Machine-learning estimates, not calculations

formula  method  remark  work of separation [J/m²]
hexagonal Co(0001)/orthorhombic Zr2Se(010)  ML-predicted r2SCAN+rVV10  -  3.61
SnSe(100) (Pnma)/rhombohedral CuGaO2(01-12)  ML-predicted r2SCAN+rVV10  -  0.51
face-centered cubic Al(110)/tetragonal Nb4N5(100)  ML-predicted r2SCAN+rVV10  -  1.91
cubic LaSn3(111)/trigonal Pd3P2S8(0001)  ML-predicted r2SCAN+rVV10  this method failed a lab check: work of separation  0.4
cubic LaPt2(111)/rhombohedral RhF3(01-12)  ML-predicted r2SCAN+rVV10  this method failed a lab check: work of separation  4.44
trigonal TiSe2(0001)/rhombohedral B6P(0001)  ML-predicted r2SCAN+rVV10  this method failed a lab check: work of separation  1.36
TiSi2(021) (Cmcm)/cubic ZnTe(110)  ML-predicted r2SCAN+rVV10  this method failed a lab check: work of separation  0.65
CsCl-type VTc(100)/trigonal BaZnO2(10-12)  ML-predicted r2SCAN+rVV10  this method failed a lab check: work of separation  2.65
cubic LuRh2(110)/trigonal Sb2Te(0001)  ML-predicted r2SCAN+rVV10  -  2.45
face-centered cubic Ac(111)/cubic K2PtCl6(111)  ML-predicted r2SCAN+rVV10  this method failed a lab check: work of separation  3.01
cubic CaSe(100)/orthorhombic Ba3P4(110)  ML-predicted r2SCAN+rVV10  -  0.52
Fm-3m ThN(111) on Pnma SrY2O4(100)  ML-predicted r2SCAN+rVV10  this method failed a lab check: work of separation  1.31
cubic HoTe(100)/tetragonal AgInS2(101)  ML-predicted r2SCAN+rVV10  this method failed a lab check: work of separation  1.08
Pt(111) on YPO4(100) (zircon structure)  ML-predicted r2SCAN+rVV10  this method failed a lab check: a work of adhesion's change between two substrates  0.85
rutile-structured TiO2(110)–Mg(0001) interface  ML-predicted r2SCAN+rVV10  this method failed a lab check: a work of adhesion's change between two substrates  1.83
hexagonal YB2(11-20)/rhombohedral Bi2Te2Se(0001)  ML-predicted r2SCAN+rVV10  this method failed a lab check: work of separation  1.27
B3 AlSb(110)/cubic BeS(110)  ML-predicted r2SCAN+rVV10  -  0.2
TiSi2(010) (Cmcm)/cubic ScAl3(100)  ML-predicted r2SCAN+rVV10  -  2.86
Fm-3m Al(111) on Pmn21 Cu3PSe4(010)  ML-predicted r2SCAN+rVV10  this method failed a lab check: work of separation  1.05
hexagonal C(0001)/tetragonal RbAgO(110)  ML-predicted r2SCAN+rVV10  this method failed a lab check: work of separation  0.31
tetragonal Nb5Te4(100)/cubic ZrC(100)  ML-predicted r2SCAN+rVV10  -  0.35
cubic MgAl2O4(100)/monoclinic Al2O3(100)  ML-predicted r2SCAN+rVV10  -  1.35
orthorhombic K2Se3(010)/scheelite-type CaWO4(001)  ML-predicted r2SCAN+rVV10  -  0.5
I4/mmm WSi2(110) on Pm-3m MgAg(111)  ML-predicted r2SCAN+rVV10  -  2.5
Fd-3m LuRh2(110) on P63/mcm Ti5Si3(10-10)  ML-predicted r2SCAN+rVV10  -  5.47
W5Si3-type V5Si3(110)/hexagonal PtSb(10-10)  ML-predicted r2SCAN+rVV10  -  3.02
rhombohedral KLaS2(10-14)/cubic Ge(100)  ML-predicted r2SCAN+rVV10  -  0.73
tetragonal CoSn2(100)/body-centered cubic Nb(110)  ML-predicted r2SCAN+rVV10  -  2.65
cubic Nb3Sn(110)/face-centered cubic Pd(110)  ML-predicted r2SCAN+rVV10  -  5.33
hexagonal Co(10-10)/cubic BP(111)B  ML-predicted r2SCAN+rVV10  this method failed a lab check: work of separation  2.65
ZrN(110)–Os(0001) interface  ML-predicted r2SCAN+rVV10  this method has passed no lab check, and failed one on pairs that react  3.81
monoclinic Pt5Se4(001)/cubic SrTiO3(110)  ML-predicted r2SCAN+rVV10  this method failed a lab check: work of separation  0.6